Estimates, from a fitted model

# ML-estimated band gap [electron-volts]; ML-estimated Debye temperature [K]; ML-estimated shear modulus [GPa]; ML-estimated heat of formation [eV/atom]
CsAg6.86Li0.14S4: 1.08 159 12.7 -0.35
In0.53Ga0.37Al0.1As0.92Sb0.08: 0.83 275 33.7 -0.34
Zn6RuAs2: 0.84 268 40.1 -0.21
Rb2SrSnS4: 3.18 194 12.2 -1.4
BaEu0.5La1.5PdO5: 2.25 328 52 -2.9
Ba8B12Ga10O41: 4.59 369 33.7 -2.8
HgC1.25Ge0.75N2: 4.32 155 8.9 0.36
SrCu3Fe4O12 (Im-3): 0.22 566 90 -1.5
Cs2SnBr1.69Cl4.31: 3.89 127 5.7 -1.7
RbHgBr3: 3.02 127 8.5 -1.2
Na5Nb3Cr3CoO16: 2.08 556 71 -2.5
Zn3AgSbO6: 2.58 364 46.9 -1.5
MgZr0.6Hf0.4N2: 2.41 634 146 -1.7
Ag0.6435Na0.0065Bi0.45I2: 1.63 105 7.1 -0.36
Y4Te3Se4: 1.05 215 23.9 -1.8
Mo0.97W0.03Se1.72S0.28: 1.61 261 34.7 -0.8
Eu2Se5: 0.91 201 22.8 -1.4
Cu11(ZnO15)2: 1.33 357 26.9 -0.39
Sb2Se0.12Te1.88S: 0.53 184 18.7 -0.18
La0.9Sr0.1P: 0.66 301 39.9 -1.7
Cu6In32S21: 1.09 218 21.6 -0.47
HfS5Sm2: 1.53 295 44.6 -2.2
Ba2EuZnO6: 2.68 318 43.4 -2.6
CuHClO4: 3.02 310 16.8 -0.46